Machine-learning estimates for real and hypothetical materials (not simulated directly):

We ran ML-r2SCAN+rVV10 on CsLi2TaS4 in Ama2 and found that its m*_DOS (electrons) is 2.8 m_0.
We ran ML-r2SCAN on ScIn2GaO3 in I4/mmm and found that its imaginary part of the interband dielectric function at 0.75 eV is 11.8.
We ran ML-r2SCAN on Ba2PtAu6Al in C2/m and found that its Re εr at 633 nm wavelength is -1.9.
We ran ML-r2SCAN on InAlCO in R-3m and found that its electron polaron binding energy is 42 meV.